Estimates, from a fitted model

For each compound: ML-estimated Debye temperature θ_D [K]; ML-estimated highest optical phonon frequency [cm⁻¹]; ML-estimated atomic volume [Å³]; ML-estimated thermal conductivity [W/(m K)]; ML-estimated bulk modulus [GPa]
K6ZnSe4: 197 208 32 1.25 21.5
Mg2Ir2O7: 485 712 10.5 7.2 192
SmPt0.156Ni0.624Bi2.08: 185 179 25 9.1 79
La2Si5Ni3: 453 392 16.5 18.7 126
tetragonal DyNi4P4 (P4_2/nmc): 425 433 13.6 15.0 157
SmAlPt: 224 281 20 12.5 111
CaBSbS5: 259 789 22 1.24 32.9
YP5Rh: 479 473 17.3 6.4 127
RbEu2CoI7: 111 166 41 0.62 14.1
Al8Fe4Mn: 542 412 13.6 11.5 132
Na4Nd0.04P5.96S18: 217 605 24 1.62 15.7
K3BaAgSb2: 166 196 38 0.75 19.3
CeIr3C: 254 498 15.0 4.72 222
Sr2CuTe0.66W0.34O6: 398 800 12.5 2.26 131
NaAu2P2: 202 417 19.3 20.1 69
Ga0.3955Ti4.5485Si2.736Al0.32: 575 467 15.4 10.8 138
Sb2(SO4)(TeO3)2: 261 996 14.7 1.60 36.4
Zn3Te3Ru2O13: 303 802 13.5 1.66 62
Na0.53Ca0.47Cu3Ru4O12: 527 680 10.1 6.0 227
Ti0.6W0.4B2: 854 894 8.4 65 275
PrNi0.5925Fe0.1975Bi1.98: 181 183 26 6.9 70
Fe0.99Hf0.01Sb3: 275 251 22 2.43 87
SiAgRu: 344 405 14.7 13.8 164
Ba2Ti2MnSO10: 384 1104 13.5 1.67 85